Calculated results with some random noise added

monoclinic HfO$_{2}$, defect pair of a sulfur-on-oxygen substitution and an yttrium-on-hafnium substitution (S$_{\mathrm{O}}$–Y$_{\mathrm{Hf}}$) | approximate hybrid DFT (HSE06) (remark: a level of S_O–Y_Hf may be missing) | (3+/1+) charge transition level above the VBM: 1.88 eV
baddeleyite (ZrO$_{2}$), defect pair of a chlorine-on-oxygen substitution and a fluorine-on-oxygen substitution (Cl$_{\mathrm{O}}$–F$_{\mathrm{O}}$) | approximate hybrid DFT (HSE06) | (1+/0) charge transition level above the VBM: 4.53 eV
aluminum nitride AlN, defect pair of a sulfur-on-nitrogen substitution and a sulfur-on-nitrogen substitution (S$_{\mathrm{N}}$–S$_{\mathrm{N}}$) | approximate hybrid DFT (HSE06) | (1+/0) charge transition level above the VBM: 5.03 eV
zinc oxide ZnO, defect pair of a nitrogen-on-oxygen substitution and a sodium-on-zinc substitution (N$_{\mathrm{O}}$–Na$_{\mathrm{Zn}}$) | approximate hybrid DFT (HSE06) (remark: N_O–Na_Zn(+4) may not be converged) | (4+/2+) charge transition level above the VBM: 0.71 eV
4H-SiC (space group No. 186), defect pair of a gallium-on-silicon substitution and a titanium-on-silicon substitution (Ga$_{\mathrm{Si}}$–Ti$_{\mathrm{Si}}$) | approximate hybrid DFT (HSE06) | (0/1−) charge transition level above the VBM: 0.88 eV
HfSiO4 (space group I41/amd), vacancy of Hf next to interstitial H | approximate hybrid DFT (HSE06) | (1−/3−) charge transition level above the VBM: 1.88 eV
wurtzite GaN (space group P63mc), Mn on Ga's site next to interstitial F | approximate hybrid DFT (HSE06) (remark: Mn_Ga–F_i can rearrange into a lower defect) | (1+/0) charge transition level above the VBM: 0.06 eV
hexagonal La$_{2}$O$_{3}$, defect pair of a hafnium-on-lanthanum substitution and a nitrogen-on-oxygen substitution (Hf$_{\mathrm{La}}$–N$_{\mathrm{O}}$) | approximate hybrid DFT (HSE06) (remark: a level of Hf_La–N_O(-1) may be missing) | (1−/2−) charge transition level above the VBM: 4.95 eV
bixbyite Y$_{2}$O$_{3}$, defect pair of an aluminum-on-yttrium substitution and a calcium-on-yttrium substitution (Al$_{\mathrm{Y}}$–Ca$_{\mathrm{Y}}$) | approximate hybrid DFT (HSE06) | (0/1−) charge transition level above the VBM: 1.1 eV